These calculated values have been blurred a little, so none is exact.

Here the migration barrier along [0 0 1] for Pt(i) migration in rutile SnO2 (P4_2/mnm, doubly positive) is given by approximate r2SCAN as 1.38 eV.
For iridium containing dissolved thallium at 500 kelvin, the approximate r2SCAN segregation energy at the most favourable site is about -1.72 eV.
Within the approximate r2SCAN approximation, the pair binding energy (energy released on pairing) for Ge(Si)^{0} + Te(Si)^{+} → (Ge(Si)–Te(Si))^{+} for a complex of substitutional germanium and substitutional tellurium (Ge(Si)–Te(Si)) in diamond cubic Si (Fd-3m) takes the value about 0.3 eV.
The entry for a complex of nitrogen-site fluorine and gallium-site lithium (F(N)–Li(Ga)) in wurtzite GaN (P6_3mc) records the approximate HSE06 pair binding energy (energy released on pairing) for E_F = E_v + E_g/2 as about 2.96 eV.
Entry for LaZn5(10-10) [P6/mmm] deposited on CuAlTe2(001) [I-42d] (remark: this method failed a lab check: a barrier's change between two metals on one substrate): approximate r2SCAN+rVV10 with HSE06 band edges Schottky barrier height for electrons = 1.14 eV.
Approximate HSE06 predicts the ε(+/0) − E_v for a complex of gallium-site boron and gallium-site cadmium (B(Ga)–Cd(Ga)) in wurtzite GaN (P6_3mc) to be about 0.3 eV.
Applied to P for Ge in the film (site 4, with 2 Ti, 3 Ge and 1 Si as neighbours) at a contact of amorphous Ti0.33(Si,Ge)0.67 on Si0.5Ge0.5, sample 4, approximate r2SCAN (VASP, relaxed, force limit: 0.01) gives the segregation energy E_seg from the bulk as -0.67 eV.
For a complex of an oxygen vacancy defect and an oxygen vacancy defect (Vac(O)–Vac(O)) in β-Ga2O3 (C2/m), the metastable ε(+/0) − E_v at the approximate HSE06 level of theory is about 2.56 eV.
Note on diffusion of tungsten-site indium via tungsten vacancies in bcc W (Im-3m): E_b(sol–vac) (attraction positive) with approximate r2SCAN is about 0.70 eV.
In the approximate r2SCAN description of diffusion of oxygen-site fluorine via oxygen vacancies in bixbyite Y2O3 (Ia-3, triply positive) (remark: The guest and the vacancy have formal charges of one sign, so they may repel, and be kept together only by the definition), the energy of the highest saddle point for an impurity jump is about 1.04 eV.
This section concerns a complex of strontium-site lanthanum and titanium-site magnesium (La(Sr)–Mg(Ti)) in tetragonal TiSrO3 (I4/mcm) (remark: sensitive to the host's soft mode; the perfect host can distort, which the reference lacks), whose pair binding energy (energy released on pairing) for E_F = E_v + E_g/2 in approximate HSE06 is about 0.09 eV.
We consider Sb(i) migration in zinc-blende InP (F-43m, singly positive), for which the approximate r2SCAN barrier to long-range migration in three dimensions is about 1.61 eV.
